Estimates from a network trained on simulations for materials that may not exist (not simulated directly):

Calculations on the junction between AlGaAs (Al fraction 0.875) and Ge on a (110) ZnSe substrate with ML-HSE06+SOC (remark: this method failed a lab check) yield an electron barrier from the first layer into the second of -0.1 eV.

With ML-r2SCAN with HSE06 band edges, we obtain for Zn on Ga's site in Ga4GeO7 (space group Pmn21) (in the growth that favours it most) (remark: further charges may be stable) a formation energy with Fermi level in mid gap of 1.2 eV.